Estimates, from a fitted model

# ML-estimated static dielectric constant; ML-estimated atomic volume Ω [Å³]; ML-estimated Debye temperature [kelvin]
SrHfH6O6 = 10.7 9.68 363
KB(SO4)2 = 5.2 13.20 356
Hf0.25Zr0.25Ti0.25Sn0.225Pb0.025O2 [Pbcn] = 28.3 11.57 473
zinc metagermanate = 13.2 10.09 491
GaBi0.6La0.4O3 = 30.8 13.31 358
BaTl2O4 = 18.7 15.74 248
Ca5Nb2O15Ta2 = 34.0 12.56 486
HNO3 [R-3c] = 4.40 10.73 282
Ho2Ti2V2SiO14 = 14.8 12.13 476
YIO = 10.9 24.0 223
Ca0.61Cd0.39O = 14.6 13.47 475
RbTiRhO4 = 12.7 14.35 358
Ba1.9Sr0.1TbNbCe0.018O6.04 = 41.0 15.20 419
Sm4SrTiO9 = 29.9 14.12 434
Ca2MnGe2S7 [P-421m] = 11.0 22.9 284
Cs3BAs2 = 9.2 38.9 114
Nd0.91Ca0.09MnO3 = 18.5 11.81 455
TbHAs4O12 = 8.3 12.77 381
Sr1.6La0.4RhO4 = 18.3 13.97 369
BaCo4O5 = 12.4 13.36 339
PrYO3 = 23.2 14.81 442
YbLuO3 = 19.9 13.30 390
AlCdNO [Pmc21] = 9.9 12.68 462
RbBr3F4 = 6.3 22.0 146
CsRhF4 = 6.3 16.60 248
iron trihydride [Pnma] = 18.4 5.79 736
NaH4RhBr4O2 [Pnma] = 5.5 17.70 184
MgHfO3 = 16.1 11.13 529
As0.8P1.2O3 = 6.1 15.28 275
Ba1.92Nd0.024Y0.016Ce0.04MgGe2O7 = 8.8 16.19 375
PbSiTeO6 = 19.9 13.10 393
Cs2Na2TiO4 = 9.8 18.78 262